Within ML-DFT-r2SCAN, Ba₄(CN₂)N₂ [Fd3̄m] is found to have a static relative permittivity of 37.0.

Within ML-r2SCAN+rVV10, the interface between Sr(111) and Hf-terminated SrHfO₃(010) (remark: this method failed a lab check) is found to have an ideal work of separation of 1.41 J m⁻².

A copper dopant on a niobium site in Sr₄AlNbO₈ [P2₁/c] was studied in ML-DFT-HSE06 (remark: further charges may be stable), where its acceptor level (1-/0) above Ev equals 0.94 eV.

a Si₁₋ₓGeₓ (x = 0.96875)/GaAs₁₋ₓSbₓ (x = 0.0625) heterostructure, pseudomorphic on GaAs₀.₆₈₇₅Sb₀.₃₁₂₅(001) was studied in ML-HSE06+SOC (remark: this method failed a lab check), where its Ev(Si₀.₀₃₁₂₅Ge₀.₉₆₈₇₅) - Ev(GaAs₀.₉₃₇₅Sb₀.₀₆₂₅) equals 0.46 eV.

Within ML-HSE06+SOC, Cd0.3125Mg0.6875S/In0.875Al0.125P on GaSb(001) (remark: this method failed a lab check) is found to have an Ev(Cd₀.₃₁₂₅Mg₀.₆₈₇₅S) - Ev(In₀.₈₇₅Al₀.₁₂₅P) of -1.35 eV.

N on Se's site in Nb2Se9 [P-1] was studied in ML-DD-RSH-CAM (remark: further charges may be stable), where its acceptor level (1-/0) above Ev equals 1.13 eV.

Within ML-r2SCAN with HSE06 band edges, antisite iron on the silver sublattice in Ag₂DyFeO₄ [P3̄m1] (remark: further charges may be stable; 4f levels left out) is found to have a donor level (0/1+) above Ev of 1.73 eV.

melt-quenched amorphous Si₃₀Mg₄.₂B₃.₈O₄₆.₅N₁₅.₅ was studied in ML-r2SCAN+rVV10 (remark: a learned potential made the glass), where its E_form equals -2.38 eV atom⁻¹.

CsLiTe [R3m] was studied in ML-r2SCAN+rVV10, where its predicted band gap Eg equals 2.49 eV.

Within ML-r2SCAN with HSE06 band edges, BaSi6 on GaAs(110) (remark: this method failed a lab check) is found to have an Ec − EF at the interface of 0.70 eV.

a-Zr-Ta-Ni (24 at.% Ta and 7 at.% Ni, balance Zr) was studied in ML-DFT-r2SCAN (remark: a learned potential made the glass; the modulus is about 15% above a fully relaxed glass's), where its tensile modulus equals 73 GPa.

a VB₂ contact to AlGaN₂(101̄0) was studied in ML-DFT-r2SCAN, where its interfacial energy γ equals 2.20 J m⁻².